| Formula | Theory | Remark | Φ_Bn [eV] |
|---|---|---|---|
| ML palladium diselenide in contact with titanium disulfide | ML-r²SCAN+rVV10 with HSE06 band edges | this method failed a lab check | 1.77 |
| ML phosphorene in contact with ruthenium (11-20) | ML-r²SCAN+rVV10 with HSE06 band edges | this method failed a lab check | 0.68 |
| ML palladium diselenide in contact with HfSiS | ML-r²SCAN+rVV10 with HSE06 band edges | this method failed a lab check | 1.02 |
| ML bismuth oxybromide in contact with graphite | ML-r²SCAN+rVV10 with HSE06 band edges | this method failed a lab check | -0.17 |
| ML zirconium trisulfide in contact with yttrium (0001) | ML-r²SCAN+rVV10 with HSE06 band edges | this method failed a lab check | -0.05 |
| ML MoSSe (S side down) in contact with graphite | ML-r²SCAN+rVV10 with HSE06 band edges | this method failed a lab check | 0.21 |
| ML phosphorene in contact with osmium (0001) | ML-r²SCAN+rVV10 with HSE06 band edges | this method failed a lab check | 0.45 |
| ML arsenene in contact with molybdenum disilicide (110) | ML-r²SCAN+rVV10 with HSE06 band edges | this method failed a lab check | 0.70 |
| ML molybdenum disulfide in contact with antimony (01-12) | ML-r²SCAN+rVV10 with HSE06 band edges | this method failed a lab check | 0.33 |
| ML platinum diselenide in contact with chromium (110) | ML-r²SCAN+rVV10 with HSE06 band edges | this method failed a lab check | 1.24 |
| ML tungsten disulfide in contact with nickel (110) | ML-r²SCAN+rVV10 with HSE06 band edges | this method failed a lab check | 0.81 |
| ML zirconium triselenide in contact with niobium disulfide | ML-r²SCAN+rVV10 with HSE06 band edges | this method failed a lab check | 1.13 |